These calculated values have been blurred a little, so none is exact.

We report the approximate DFT-HSE06 association energy ($\mathrm{N_{O}}^{+5}$ + $\mathrm{Si_{Hf}}^{0}$ → ($\mathrm{N_{O}}$–$\mathrm{Si_{Hf}}$)$^{+5}$, > 0 is attractive) for N on O's site next to Si on Hf's site in HfO2 (Pca21) (remark: N_O–Si_Hf(+5) has rearranged away from the named sites; N_O–Si_Hf(+5) may not be converged; the host may rearrange around N_O(+5); N_O(+5) may not be converged) as about 3.52 eV.
The approximate r2SCAN+rVV10 with HSE06 band edges functional places the ΔE$_v$ (TiNBr relative to WSi$_2$N$_4$) for a vertical WSi$_2$N$_4$/TiNBr heterostructure of monolayers (remark: unreliable, as it has next to no gap; this method failed a lab check: barrier for holes) at -0.8 eV.
In approximate r2SCAN with hybrid band edges, the valence band offset (barrier for holes) associated with a GaN channel with an amorphous La$_{0.6}$Ca$_{0.4}$O$_{1.3}$ dielectric (remark: a learned potential made the glass) is 0.13 eV.
Going by approximate DFT-HSE06, the trap depth E$_c$ − E$_t$ (+3/+2) for interstitial Cu in alpha-Al2O3 (R-3c) should be about 6.90 eV.
Note on BaTe$_2$(112) covered by t-HfO$_2$(100): ΔE$_c$ (HfO$_2$ relative to BaTe$_2$) with approximate r2SCAN+rVV10 with HSE06 band edges is about 0.97 eV.
Q: What is the approximate dielectric-dependent hybrid + spin-orbit coupling ΔE$_c$ (β-Al$_{1.25}$In$_{0.25}$Ga$_{0.5}$O$_3$ relative to β-Al$_{0.25}$Ga$_{1.75}$O$_3$) for the β-Ga$_{1.75}$Al$_{0.25}$O$_3$–β-Al$_{1.25}$In$_{0.25}$Ga$_{0.5}$O$_3$ heterointerface on a (010) β-Al$_{1.25}$In$_{0.25}$Ga$_{0.5}$O$_3$ substrate? A: 0.4 eV.
Here the segregation energy per defect for W Σ3(112) GB (3× cell, F_i at site 1, Si_i at site 3, S_W at the compressed site) is given by approximate r2SCAN (Ansatz, on a learned potential's structure, grain ang: 15, mesh ang: 24, relaxed ang: 11) as -0.26 eV.
Note that the approximate r2SCAN with HSE06 band edges n-type SBH for the ZrSi/Ga$_2$AsP(001) interface (remark: this method failed a lab check: a barrier's change between two contacts on one III–V crystal; this method failed a lab check: a barrier's change between two nitrides or other such compounds on Si or Ge) is about 1.18 eV.
The predicted ΔE$_c$ (CuBS$_2$ relative to SrCaSn) for SrCaSn(001) covered by CuBS$_2$(103), using approximate r2SCAN+rVV10 with HSE06 band edges, is about 0.8 eV.
The approximate DFT-r2SCAN prediction for the trap level E$_t$ − E$_v$ (−1/−3) of P on Si's site next to a vacancy of O in α-quartz SiO2 (P3221) (remark: P_Si–v_O(-3) is lower with its parts further apart; P_Si–v_O(-3) may not be converged; at or just beyond a band edge in HSE06) is 7.1 eV.
